| formula | symmetry | method | resistivity at 300 K [μΩ cm] |
|---|---|---|---|
| Zr₅N₆ | C2/m | ML-DFT (PBEsol) | 32.1 |
| NbMn | P-6m2 | ML-DFT (r2SCAN) | 32.5 |
| Sc₃RhGaAl₂As₂ | Amm2 | ML-DFT (r2SCAN) | 52 |
| Y₂ZnGa₅ | I4mm | ML-DFT (r2SCAN) | 20.6 |
| CuCrSn | I4/mmm | ML-PBEsol+SOC | 30.2 |
| Nb₈PdSi₂Sb₄ | I-42m | ML-DFT (r2SCAN) | 67 |
| MgAs | Pnma | ML-DFT (r2SCAN) | 57 |
| TiGaMg | F-43m | ML-DFT (r2SCAN) | 39.9 |
| Sc2MnNiI | R-3m | ML-DFT (r2SCAN) | 98 |
| FeCo2Pt8 | C2/m | ML-DFT (r2SCAN) | 21.1 |
| Pd₂CoSn | I4/mmm | ML-DFT (PBEsol) | 11.1 |
| tantalum carbide (TaC) | P-62m | ML-DFT (r2SCAN) | 21.9 |